Approximate values: calculated results with some random noise added.

The approximate r²SCAN result for the segregation energy from bulk In₀.₅Al₀.₅As of the Bi-on-As substitutional defect at the interface of In₀.₅Al₀.₅As on (001)-oriented In₀.₅Ga₀.₅As (0.72×10¹⁴ cm⁻²) is about -0.25 eV.
The approximate HSE06 number for the (+/-) CTL above the VBM of a defect pair of a hydrogen interstitial and a substitutional silicon atom in diamond-cubic germanium is 0.50 eV.
The value we adopt for the approximate HSE06 migration energy for two-dimensional diffusion in the (0 0 1) plane of Zn migration by the interstitial mechanism in SiC (P63mc, 4H, charge +2) is 1.52 eV.
For the complex binding energy (energy released on pairing) for neutral defects of Ge on In's site next to Mo on In's site in bixbyite In2O3 (Ia-3), approximate HSE06 yields -0.71 eV.
The predicted highest transition-state energy among solute hops for vacancy-assisted diffusion of substitutional oxygen on fluorine sites in fluorite-type calcium fluoride (q = 0), using approximate r²SCAN, is about 0.7 eV.
The short answer is that the approximate r2SCAN+rVV10 with HSE06 band edges ΔE_c (Mg₃Sb₂ relative to CaMg₂Bi₂) for an α-Mg₃Sb₂ (101̄1)/trigonal CaMg₂Bi₂ (0001) junction is about -0.3 eV.
With the approximate r2SCAN (VASP, relaxed) functional, the change in electron Schottky barrier height for the indium dopant replacing silicon at site 1 of atomic plane 4 (coordinated by 4 Si) at the interface between silicon and amorphous Ti₀.₃₃Si₀.₆₇, sample 2 works out to about 0.54 eV.
Density functional theory with approximate HSE06 puts the metastable (3+/2+) CTL below the CBM for a defect pair of hafnium-site tantalum and oxygen-site sulfur in monoclinic hafnia (#14) (remark: a level of S_O–Ta_Hf may be missing) at 3.71 eV.
Checked the approximate r²SCAN shift in band alignment of In₀.₅Ga₀.₅As with respect to InP for Al substituting for Ga or In at the In₀.₅Ga₀.₅As/InP(001) interface (0.72×10¹⁴ cm⁻²) and got 0.0 eV.
What does approximate HSE06 with spin–orbit coupling give for the ΔE_v (ZnSe₀.₉₃₇₅Te₀.₀₆₂₅ relative to Si₀.₁₂₅Ge₀.₈₇₅) of a ZnSeTe (Te content 6.25%)/SiGe (Ge content 87.5%) heterostructure, (110) orientation, at the in-plane lattice constant of GaAs? -1.27 eV.
